To the reader: each result here is what a machine-learned model estimates the named functional would give, not a calculation or measurement. Some random noise has been added.

If ML-predicted HSE06 is used for the Ta–Fe complex (Ta_{Al}–Feᵢ) in Al1 As1, the resulting E_bind (positive = bound) for neutral defects is 1.2 eV.
With exchange and correlation described by ML-predicted HSE06, the binding energy of the complex for neutral defects (> 0 is attractive) for Niᵢ-Ruᵢ in cubic calcium fluoride (Fm3̄m) is 1.0 eV.
[ML-predicted HSE06] The binding energy (energy cost of separating the pair) for neutral defects for a vanadium interstitial complexed with a Cr atom occupying a Ga lattice site in gallium(III) nitride is 2.39 eV.
The association energy for neutral pair from neutral constituents (positive if bound) for the rhenium-iron pair (Re(Si)–Fe(i)) in alpha-quartz silica, according to ML-predicted HSE06, is about 5.0 eV.
Next is Hf on Zn's site next to P on Te's site in ZnTe (F-43m), where ML-predicted HSE06 puts the binding energy of the complex (neutral defects, energy cost of separating the pair) at 2.7 eV.
Here the association energy (neutral defects, energy cost of separating the pair) for the antimony–antimony complex (Sb_O–Sb_O) in α-tin(II) oxide (#129) is given by ML-predicted HSE06 as 1.0 eV.
As for a pair made of the H interstitial and the Au interstitial in cubic yttria, the pair binding energy for neutral pair from neutral constituents (positive = bound) with ML-predicted HSE06 comes out at 3.0 eV.
The ML-predicted HSE06 functional places the pair binding energy (neutral defects, > 0 is attractive) for a gold interstitial paired with a titanium interstitial in C-type Y2O3 at 3.3 eV.
If you need the E_b (neutral pair from neutral constituents, positive if bound) for Ba_Si-Na_i in zincblende carborundum, ML-predicted HSE06 gives 3.0 eV.
Method: ML-predicted HSE06; property: complex binding energy for neutral pair from neutral constituents (energy cost of separating the pair); structure: the S–Ru complex (Sᵢ–Ruᵢ) in rhombohedral LaAlO₃ (R3̄c, no. 167); value: about 3.43 eV.
The pair binding energy (neutral pair from neutral constituents, positive means attraction) obtained with ML-predicted HSE06 for the Na interstitial complexed with an Ag-for-Sr substitution in tetragonal SrTiO3 (I4/mcm) is about 4.2 eV.
Within ML-predicted HSE06, the complex binding energy (positive means attraction) for neutral defects for the P-Br pair (PSn–BrO) in rutile tin(IV) oxide (P4_2/mnm) comes to about 1.8 eV.
The ML-predicted HSE06 functional places the binding energy Eb (> 0 is attractive) for neutral defects for a pair made of gold on the zinc site and boron in an interstitial position in zinc-blende ZnSe (F-43m) at 3.4 eV.
For reference, the ML-predicted HSE06 Eb (neutral pair from neutral constituents, isolated defects minus complex) for the hafnium-selenium pair (Hf_Mg–Se_O) in rock-salt magnesium monoxide is -0.3 eV.
Checked the ML-predicted HSE06 binding energy of the complex (neutral pair from neutral constituents, energy released on pairing) for a vacancy of P next to Sb on P's site in zinc-blende GaP (F-43m) and got 1.12 eV.
ML-predicted HSE06 predicts the binding energy (positive if they attract) (between neutral defects) for the Sb–Cu complex (Sb_Zn–Cu_i) in ZnSe (zinc selenide) to be about 0.6 eV.
Modelling the hydrogen-hafnium pair (H_i–Hf_i) in ZB InP with ML-predicted HSE06, one finds that the binding energy for neutral defects (> 0 is attractive) is 1.6 eV.
The ML-predicted HSE06 data give the binding energy (positive if they attract) (between neutral defects) for a pair made of a vacant Sb site and a Se-for-Sb substitution in zinc-blende GaSb (F-43m) as 1.7 eV.
